Calculated results with some random noise added

According to approximate HSE06, interstitial H next to interstitial O in hexagonal La2O3 (P-3m1) (remark: the host may rearrange around O_i(+2)) has a binding energy with the Fermi level at the host's own trapped hole's level of -0.57 eV.